Estimated by a model fitted to DFT

Formula	Space group	System	Theory	Remark	Result
monoclinic zirconium dioxide	P2_1/c	oxygen vacancy defect complexed with silver on the zirconium site (VO–AgZr)	ML-estimated DFT-HSE06	shallow levels aren't counted	(0/-) thermodynamic transition level above the valence band edge 1.54 eV
monoclinic hafnia	P2_1/c	interstitial chromium complexed with an oxygen vacancy defect (Cr_i–Vac_O)	estimated DFT-HSE06	shallow levels aren't counted	(4+/3+) thermodynamic transition level above the valence band edge 2.21 eV
diamond cubic silicon	Fd-3m	silicon vacancy complexed with a substitutional nickel impurity (VSi–NiSi)	ML-predicted DFT-HSE06	shallow levels aren't counted	(0/-) thermodynamic transition level above the valence band edge 0.66 eV
α-Al2O3	R-3c	Li on Al's site next to Si on Al's site	ML-estimated DFT-HSE06	shallow levels aren't counted	(-/3-) thermodynamic transition level above the valence band edge 7.77 eV
BN	F-43m	Ca on B's site next to S on N's site	ML-estimated DFT-HSE06	shallow levels aren't counted	(2+/+) thermodynamic transition level above the valence band edge 0.17 eV